Properties predicted by machine learning for known or invented materials (not first-principles results).

compound, method, remark, work of separation W_sep without relaxation [J/m²]
CuNi/amorphous HfO2, ML-r2SCAN, a learned potential made the glass, 1.60
crystalline Zn on amorphous HfSiO4, ML-r2SCAN, a learned potential made the glass, 0.33
"crystalline HfTaC2/amorphous Al2O3, with 4.5 O/nm² at the interface", ML-r2SCAN, a learned potential made the glass, 2.73
crystalline Nb3IrN4 on amorphous ZrO2, ML-r2SCAN, a learned potential made the glass, 2.34
"HfV/amorphous HfO2, with 2 O/nm² at the interface", ML-r2SCAN, a learned potential made the glass, 3.79
crystalline Pd3TiN4/amorphous Al2O3, ML-r2SCAN, a learned potential made the glass, 1.39
Zr3Pb on amorphous HfSiO4, ML-r2SCAN, a learned potential made the glass, 1.31
crystalline NbRh/amorphous Al2O3, ML-r2SCAN, a learned potential made the glass, 2.99
SiZr/amorphous HfO2, ML-r2SCAN, a learned potential made the glass, 2.28
"crystalline Hf3NbN4/amorphous ZrO2, with 4.5 O/nm² at the interface", ML-r2SCAN, a learned potential made the glass, 5.52
RuSr/amorphous HfO2, ML-r2SCAN, a learned potential made the glass, 2.33
CrIn/amorphous Al2O3, ML-r2SCAN, a learned potential made the glass, 0.48
W3Ti/amorphous ZrO2, ML-r2SCAN, a learned potential made the glass, 3.66
crystalline TaVN2 on amorphous Al2O3, ML-r2SCAN, a learned potential made the glass, 1.73
largely disordered AgGa on amorphous ZrO2, ML-r2SCAN, a learned potential made the glass, 0.79
"crystalline Al3Tc/amorphous Al2O3, with 4.5 O/nm² at the interface", ML-r2SCAN, a learned potential made the glass, 2.39
"crystalline AlMo/amorphous Al2O3, with 4.5 O/nm² at the interface", ML-r2SCAN, a learned potential made the glass, 2.11
Nb3Y on amorphous HfO2 with 7 O/nm² between them, ML-r2SCAN, a learned potential made the glass, 3.32
V3Ta/amorphous ZrO2, ML-r2SCAN, a learned potential made the glass, 3.94
OsBe on amorphous HfO2, ML-r2SCAN, a learned potential made the glass, 3.28
crystalline TaTiC2/amorphous Al2O3, ML-r2SCAN, a learned potential made the glass, 1.22
largely disordered RuZr/amorphous HfSiO4, ML-r2SCAN, a learned potential made the glass, 2.98
Co3Pb/amorphous HfSiO4, ML-r2SCAN, a learned potential made the glass, 0.15
largely disordered Sr3Al/amorphous ZrO2, ML-r2SCAN, a learned potential made the glass, 3.45
Ir3Pd/amorphous HfO2, ML-r2SCAN, a learned potential made the glass, 1.57
largely disordered Mg3Nb on amorphous Al2O3, ML-r2SCAN, a learned potential made the glass, 2.41
"crystalline Ir3Al/amorphous HfO2, with 7 O/nm² at the interface", ML-r2SCAN, a learned potential made the glass, 3.11
ReSr/amorphous Al2O3, ML-r2SCAN, a learned potential made the glass, 2.13
AlPb/amorphous HfO2, ML-r2SCAN, a learned potential made the glass, 1.13
Tl3Zr on amorphous ZrO2, ML-r2SCAN, a learned potential made the glass, 1.20
HfZr/amorphous Al2O3, ML-r2SCAN, a learned potential made the glass, 3.79
crystalline TaTiN2/amorphous SiO2, ML-r2SCAN, a learned potential made the glass, 0.42